Machine-learning estimates for possibly hypothetical materials:

With ML-r2SCAN+rVV10, we obtain for amorphous Te0.57Se0.3Ge0.13 (remark: a learned potential made the glass) a formation energy of 0.02 eV per atom.
With ML-r2SCAN+rVV10, we obtain for BaCu2SnSeS3 in P-3m1 a shear modulus G of 23.7 GPa.
With ML-r2SCAN, we obtain for Au and Ca on each other's sites in Ca3Au2 in R-3 (charge: 0) a defect formation energy E_form of a closely spaced antisite pair of 1.80 eV.
Calculations on a (101)-oriented ScNi2Al2Si surface in Pmmn with ML-RPBE yield a RPBE adsorption energy of S of -2.25 eV.